# Machine-learning estimates for materials that may not exist (not simulated directly)

ML-HSE06+SOC run on In₀.₆₂₅Ga₀.₃₇₅As₀.₅₆₂₅Sb₀.₄₃₇₅/ZnMgSe (Zn fraction 0.3125) heterojunction grown on GaSb(110) (remark: this method failed a lab check) finished: VBO (In₀.₆₂₅Ga₀.₃₇₅As₀.₅₆₂₅Sb₀.₄₃₇₅ relative to Zn₀.₃₁₂₅Mg₀.₆₈₇₅Se) = 1.76 eV
ML-HSE06+SOC run on In₀.₃₇₅Al₀.₅Ga₀.₁₂₅P/Si₀.₄₆₈₇₅Ge₀.₄₀₆₂₅Sn₀.₁₂₅ heterojunction grown on Ge(110) (remark: this method failed a lab check) finished: VBO (In₀.₃₇₅Al₀.₅Ga₀.₁₂₅P relative to Si₀.₄₆₈₇₅Ge₀.₄₀₆₂₅Sn₀.₁₂₅) = -1.13 eV
ML-HSE06+SOC run on In₀.₃₁₂₅Ga₀.₆₈₇₅As₀.₁₈₇₅Sb₀.₈₁₂₅/InAsP (P fraction 0.0625) heterojunction grown on InP(001) (remark: this method failed a lab check) finished: VBO (In₀.₃₁₂₅Ga₀.₆₈₇₅As₀.₁₈₇₅Sb₀.₈₁₂₅ relative to InAs₀.₉₃₇₅P₀.₀₆₂₅) = 0.71 eV
ML-HSE06+SOC run on In0.125Ga0.875As0.1875Sb0.8125/InP0.375Sb0.625 on GaSb(110) (remark: this method failed a lab check) finished: VBO (In₀.₁₂₅Ga₀.₈₇₅As₀.₁₈₇₅Sb₀.₈₁₂₅ relative to InP₀.₃₇₅Sb₀.₆₂₅) = 0.03 eV
ML-HSE06+SOC run on Hg₀.₅Zn₀.₃₁₂₅Mg₀.₁₈₇₅Te/CdMgTe (Cd fraction 0.5) heterojunction grown on CdTe(001) (remark: this method failed a lab check) finished: VBO (Hg₀.₅Zn₀.₃₁₂₅Mg₀.₁₈₇₅Te relative to Cd₀.₅Mg₀.₅Te) = 0.52 eV
ML-HSE06+SOC run on Al0.0625Ga0.9375As0.75P0.25/In0.5Al0.3125Ga0.1875P on GaAs(001) (remark: this method failed a lab check) finished: VBO (Al₀.₀₆₂₅Ga₀.₉₃₇₅As₀.₇₅P₀.₂₅ relative to In₀.₅Al₀.₃₁₂₅Ga₀.₁₈₇₅P) = 0.54 eV
ML-HSE06+SOC run on SiSn (Sn fraction 0.125)/SiGe (Ge fraction 0.125) heterojunction grown on Si₀.₂₅Ge₀.₇₅(110) (remark: this method failed a lab check) finished: VBO (Si₀.₈₇₅Sn₀.₁₂₅ relative to Si₀.₈₇₅Ge₀.₁₂₅) = 0.12 eV
ML-HSE06+SOC run on AlAsP (P fraction 0.25)/GeSn (Sn fraction 0.125) heterojunction grown on Ge(001) (remark: this method failed a lab check) finished: VBO (AlAs₀.₇₅P₀.₂₅ relative to Ge₀.₈₇₅Sn₀.₁₂₅) = -1.51 eV